Crystal & Space group & System & Theory & Remark & Result \\
\hline
Ca4CuO5 & C2/m & - & ML-r²SCAN+U, with PBEsol+U's ε∞ & - & static k value 16.2 \\
Mg2O3 & Pbca & - & ML-r²SCAN+U & - & effective mass of electrons 1.64 m0 \\
CaPd4Si2 & P42/mnm & - & ML-DFT (r2SCAN) & - & shear modulus μ 47.4 GPa \\
melt-quenched amorphous Fe$_{0.72}$Mg$_{0.2}$Nb$_{0.08}$ & - & - & ML-DFT (r2SCAN) & a learned potential made the glass & energy of formation 0.16 eV/atom \\
glassy Te$_{0.45}$Ge$_{0.42}$As$_{0.13}$ & - & - & ML-r²SCAN+D3 & a learned potential made the glass & ΔE$_{f}$ 0.08 eV/atom \\
Sr$_{3}$Ir$_{4}$Zn$_{2}$ & C2/m & - & ML-DFT (r2SCAN) & - & electron-phonon resistivity at 300 K 62 μΩ·cm \\
MgZn$_{2}$Te$_{3}$ & Cc & Li dopant on a Zn site (LiZn) & ML-hybrid DFT (HSE06) & further charges may be stable & charge-state transition level (0/-1) referenced to the VBM 0.07 eV \\
CuInSe$_{2}$ (101) on top of Bi$_{2}$In$_{4}$S$_{9}$ (001) & - & - & ML-r²SCAN+rVV10 with HSE06 band edges & - & valence band offset ΔE$_{v}$ (positive if lower in Bi$_{2}$In$_{4}$S$_{9}$) 1.02 eV \\